crystal, symmetry, system, functional, formation energy [eV]
Rb9Au5TlTe5, No. 84, "Va(Te)^{×} defect, under tellurium-rich conditions", ML-r2SCAN+rVV10, 2.69
LaAgSn, No. 186, "Va(Sn)^{×} defect, under tin-rich conditions", ML-r2SCAN meta-GGA, 3.11
MgS, No. 160, "Va(S)^{×} defect, under sulfur-rich conditions", ML-r2SCAN meta-GGA, 4.75
Zr4SnN2S, No. 187, "Va(N)^{×} defect, under nitrogen-rich conditions", ML-r2SCAN meta-GGA, 3.67
Ra2PtThO6, No. 225, "Va(O)^{×} defect, under oxygen-rich conditions", ML-r2SCAN meta-GGA, 3.63
CaPd2Se4, No. 10, "Va(Se)^{×} defect, under selenium-rich conditions", ML-r2SCAN+rVV10, 1.53
Cu3Se8, No. 10, "Va(Se)^{×} defect, under selenium-rich conditions", ML-r2SCAN meta-GGA, 0.46
Rb2SiSe4, No. 12, "Va(Si)^{×} defect, under silicon-rich conditions", ML-r2SCAN+rVV10, 2.82
Y6In3C12N10, No. 4, "Va(N)^{×} defect, under nitrogen-rich conditions", ML-r2SCAN+rVV10, 2.02
LaYCu4, No. 10, "Va(Cu)^{×} defect, under copper-rich conditions", ML-r2SCAN meta-GGA, 0.65
Hf11Co12, No. 2, "Va(Co)^{×} defect, under cobalt-rich conditions", ML-r2SCAN meta-GGA, 1.28
CaSn2O5, No. 2, "Va(Sn)^{×} defect, under tin-rich conditions", ML-r2SCAN meta-GGA, 9.15